Calculated results with some random noise added

Q: What does approximate HSE06 give for a complex of substitutional Mg on the Ga sublattice and Te substituting for As in zinc-blende GaAs?
A: The binding energy in the neutral charge state is 1.95 eV.

Task: estimate the approximate HSE06 result for As in place of one Si atom next to P replacing a Ge atom in zinc-blende SiGe (an ordered alloy) (remark: As_Si–P_Ge can rearrange into a lower defect).
Answer: fixed-charge binding energy (q = +1) -0.36 eV

Q: What does approximate r2SCAN give for Mn_int in the +3 charge state in rhombohedral YOF (unpaired electrons: 4) (remark: r2SCAN's barrier changed by +0.32 eV from the smaller supercell to the larger, so it may not be converged in the cell's size; In r2SCAN a form with the displaced host atom further from the guest, or the host further rearranged, lies up to 0.4 eV below the lowest compact form; In r2SCAN the search met a form with two or more host atoms on other elements' sites, 2.9 eV under the path's top; The r2SCAN search in 96 sites also met a path whose top is at only about 2.0 eV; The lowest form's or the saddle's largest moves, in the smaller cell and then in HSE06, add up to over 0.8 Å, so HSE06's value is less sure)?
A: The long-range migration barrier (within the (0 0 1) plane) is 3.25 eV.

Task: estimate the approximate HSE06 result for N substituting for O in the first coordination shell of the Ga_Zr substitutional defect in monoclinic ZrO2 (space group P21/c).
Answer: ε(+2/-2) − E_V 2.4 eV